Please note that all values here are machine-learned estimates of the indicated method's results, not actual calculations or measurements. Some random noise has been added.

In ML-predicted HSE06, the binding energy (positive if they attract) (between neutral defects) associated with the Y_Si–Sc_i pair in quartz (SiO2) (No. 154) is 7.9 eV.
For the pairing energy (isolated defects minus complex) for neutral pair from neutral constituents of a defect pair of a Bi atom occupying a B lattice site and a native N interstitial in h-BN, ML-predicted HSE06 yields 2.7 eV.
Within ML-predicted HSE06, the E_bind for neutral pair from neutral constituents (positive means attraction) for Si(O)-C(O) in tetragonal germanium dioxide comes to 2.54 eV.
Applied to Br at the As position adjacent to Ti at an interstitial site in cubic BAs (F-43m, cubic), ML-predicted HSE06 gives the pair binding energy (neutral pair from neutral constituents, energy cost of separating the pair) as 1.5 eV.
Here the binding energy (neutral pair from neutral constituents, positive if bound) for a fluorine atom occupying a carbon lattice site adjacent to a gallium atom occupying a silicon lattice site in 4H-silicon carbide (#186) is given by ML-predicted HSE06 as 3.7 eV.
In ML-predicted HSE06, the pairing energy for neutral pair from neutral constituents (energy cost of separating the pair) associated with O on C's site next to interstitial Au in 4H-SiC (P63mc) is 3.2 eV.
Property: binding energy (positive if they attract) (between neutral defects); system: the Ge–vacancy complex (Ge_{Al}–V_{O}) in alpha-aluminum oxide; ML-predicted HSE06 value: 2.68 eV.
